Surrogate-model predictions

{"formula": "HoHg (100) [Pm-3m] covered by Nb4N5 (100) [I4/m]", "xc": "ML-estimated r²SCAN+rVV10", "work of separation per unit area [J m⁻²]": 3.52}
{"formula": "MgCN2 (01-12) [R-3m] covered by SnO2 (110) [P4_2/mnm]", "xc": "ML-estimated r²SCAN+rVV10", "work of separation per unit area [J m⁻²]": 0.67}
{"formula": "K2O (111) [Fm-3m] covered by K2S (111) [Fm-3m]", "xc": "ML-estimated r²SCAN+rVV10", "work of separation per unit area [J m⁻²]": 0.3}
{"formula": "Pt2Si3 (0001) [P6_3/mmc] covered by Mo2C (101) [Pbcn]", "xc": "ML-estimated r²SCAN+rVV10", "work of separation per unit area [J m⁻²]": 3.66}
{"formula": "AlNbO4 (001) [C2/m] covered by MoC (10-10) [P-6m2]", "xc": "ML-estimated r²SCAN+rVV10", "remark": "this method failed a lab check: work of separation", "work of separation per unit area [J m⁻²]": 0.77}
{"formula": "I-43d Y2C3(100) on C2/m Ga2O3(100)", "xc": "ML-estimated r²SCAN+rVV10", "remark": "this method failed a lab check: work of separation", "work of separation per unit area [J m⁻²]": 1.39}
{"formula": "MoS2 (0001) [P6_3/mmc] covered by YZn (111) [Pm-3m]", "xc": "ML-estimated r²SCAN+rVV10", "remark": "this method failed a lab check: work of separation", "work of separation per unit area [J m⁻²]": 1.43}
{"formula": "Fm-3m Ir(100) on I-42d CdSnAs2(100)", "xc": "ML-estimated r²SCAN+rVV10", "remark": "this method failed a lab check: work of separation", "work of separation per unit area [J m⁻²]": 3.23}